Compound	Space group	Method	Mean electron effective mass [electron masses]
monoclinic IrRhSe12Sr4Ta2	C2/m, #12	ML-r2SCAN	0.70
tetragonal cesium calcium cadmium phosphide Cs2CaCdP2	P-4m2, #115	ML-r2SCAN+rVV10	0.245
orthorhombic magnesium cadmium bismuth oxide Mg8Cd4Bi6O27	Pnna, #52	ML-r2SCAN	0.32
rhombohedral GaPSi2	R3m, #160	ML-r2SCAN+rVV10	0.33
triclinic As4Ba10Ge2O45P6Te3	P-1, #2	ML-r2SCAN	3.5
monoclinic C7H12F6N6O6	C2, #5	ML-r2SCAN+rVV10	8.8
monoclinic FKS2Th	P21/m, #11	ML-r2SCAN+rVV10	1.47
monoclinic Co2Na16Ni6O24Ru3	C2, #5	ML-r2SCAN+U	12.5
triclinic C16H11IO2	P-1, #2	ML-r2SCAN+rVV10	6.3
orthorhombic cesium francium titanium selenide Cs2Fr2TiSe4	C222, #21	ML-r2SCAN+rVV10	1.74
orthorhombic strontium ruthenium niobium oxide Sr4RuNbO8	Cmmm, #65	ML-r2SCAN	4.0
tetragonal francium lead manganese bromide Fr2PbMnBr6	P-4, #81	ML-r2SCAN+U+rVV10	0.64